# Values estimated by a neural network for real and hypothetical materials (not calculations)

ML-DD-RSH-CAM run on chalcopyrite lithium aluminum telluride, lithium-site manganese (MnLi) (remark: further charges may be stable) finished: (+/0) donor level above the valence band = 3.07 eV
ML-DD-RSH-CAM run on alpha-Na₂NpO₄, sodium interstitial (Naᵢ) (remark: further charges may be stable) finished: (+/0) donor level above the valence band = 3.80 eV